Estimated by a model fitted to DFT

Formula & Theory & Work of separation (WoS) [J m⁻²] \\
\hline
OsP$_2$ (010)/Cs$_2$S$_3$ (110) stack & ML-r2SCAN+rVV10 & 0.61 \\
P4/mmm TiAl(001) on P-421c Pd4S(110) & ML-r2SCAN+rVV10 & 5.37 \\